A fitted model's guesses.

ML-r²SCAN run on Ca3AgSn2 [#62] finished: plasma energy = 2.01 eV
ML-r2SCAN on a learned potential's paths run on Ni5Sb4 [#87], migration of the nickel vacancy, path: the easiest finished: barrier height for migration = 1.33 eV
ML-r2SCAN+rVV10 run on PrN(100) [Fm-3m]/GaGeTe(0001) [R-3m] interface (remark: this method failed a lab check) finished: work of separation = 0.43 J/m²
ML-r2SCAN+rVV10 with HSE06 band edges run on 4H SiC(11-20)/Bi2Te3(0001) [R-3m] heterostructure finished: VBM of SiC relative to Bi2Te3 = -0.35 eV
ML-GGA-PBEsol run on EuZrSn2 [#63] finished: electrical resistivity at 300 K = 53 μΩ·cm
ML-r2SCAN+rVV10 with HSE06 band edges run on YTaO4(001) [P2/c]/RbLaO2(0001) [R-3m] heterostructure finished: VBM of YTaO4 relative to RbLaO2 = -4.67 eV
ML-r2SCAN with HSE06 band edges run on LuVO4 [I41/a], Mg on Lu's site, in the growth that favours it most (remark: further charges may be stable) finished: defect formation enthalpy with the Fermi energy at midgap = 1.08 eV
ML-r2SCAN+rVV10 run on P21/c NdPO4(001) on I41/a SrWO4(001) (remark: this method failed a lab check) finished: work of separation = 1.10 J/m²